All results below come from a machine-learned surrogate that estimates what the named method would give; none is a calculation or measurement. Some random noise has been added.

Question: For the Nb(110)/Zr-ended orthorhombic perovskite-type CaZrO3(010) interface after the addition of 10.1 S atoms per square nanometre (remark: not checked against measurements), what is the interfacial work of separation (both surfaces relaxed, impurity retained by the one that binds it more strongly) in ML-r2SCAN? Answer: 0.4 J/m2.
At the ML-r2SCAN+rVV10 level, the work of separation for Ba(110)/TiN(110) (rock salt structure) with C at a coverage of 1/2 ML between film and substrate (remark: this method has passed no lab check, and failed one on pairs that react) is 2.03 J/m2.
The relaxed separation energy per unit area obtained with ML-r2SCAN+rVV10 for La(111) deposited over B at 9.0 atoms per nm² on rock salt-type TiN(001) (remark: this method has passed no lab check, and failed one on pairs that react) is 2.14 J/m2.
For the work of separation after relaxation for Zr-ended 211 MAX-type Zr2SnC(0001) covered first with 11.7 atoms/nm² of O and then with Tl(0001) (remark: not checked against measurements), the ML-r2SCAN value is 0.21 J/m2.
ML-r2SCAN+rVV10 puts the work of separation after relaxation for the Nb(110)/Ta-ended Ta2B(001) (CuAl2 structure) boundary decorated with B at 3/4 monolayer coverage (remark: this method has passed no lab check, and failed one on pairs that react) at 6.0 J/m2.
ML-r2SCAN relaxed film-substrate work of separation for the Ir(111)-on-antifluorite-type Na2O(111) interface carrying 5.8 atoms/nm² of Cr (remark: not checked against measurements): 2.4 J/m².
In the ML-r2SCAN+rVV10 description of the interface between Pt(111) and RuO2(100) (rutile structure) containing a sheet density of 2.9e14 H atoms per cm² (remark: this method has passed no lab check, and failed one on pairs that react), the impurity-modified work of separation is 1.58 J/m².
For an overlayer of La(111) on Hf-ended SrHfO3(010) (orthorhombic perovskite structure) with B at a dose of 1.1e15 cm^-2 at the buried interface (remark: this method failed a lab check: a work of adhesion's change between two substrates), the film-substrate work of separation (including relaxation, with the impurity remaining on the surface where it is more stable) expected from ML-r2SCAN+rVV10 is 0.8 J/m².
For an interface holding C at 0.20 monolayer coverage between Nb(110) and Ti-ended Ti2AlN(0001) (211 MAX structure) (remark: not checked against measurements), we find the ML-r2SCAN relaxed work of separation to be 4.8 J/m2.
Evaluating the relaxed work of separation (cost per unit area of detaching the film, with the impurity on the more favourable face) for Pd(111) in contact with Zr-ended ZrB2(0001) (aluminium diboride structure) across an interface containing 9.9e14 atoms/cm² of N (remark: not checked against measurements) with ML-r2SCAN gives about 1.9 J/m².
ML-r2SCAN | the interface between W(110) and β-YF3-type YF3(001) containing N impurities at 1.1e15 cm⁻² (remark: not checked against measurements) | relaxed work of separation (impurity left on the energetically preferred surface) | 0.76 J/m2
The film-substrate work of separation (including relaxation, with the impurity remaining on the surface where it is more stable) for the NiAl(110)/MoSi2(001) (molybdenum disilicide structure) boundary decorated with N at a coverage of 1/3 ML (remark: this method has passed no lab check, and failed one on pairs that react), according to ML-r2SCAN+rVV10, is 2.66 J/m2.
Within ML-r2SCAN, the work of separation (relaxed, with the impurity staying on whichever surface gives the lower energy) for a film of TiN(001) on Ti-ended Ti3AlC2(0001) (312 MAX structure) with 1.3e15 atoms/cm² of Cl at the interface (remark: not checked against measurements) comes to 0.3 J/m².
